{"compound": "CaLa2YCo", "space_group": "P4/mmm", "system": "(110) surface", "method": "ML-RPBE", "O adsorption energy (RPBE) [eV]": -2.86}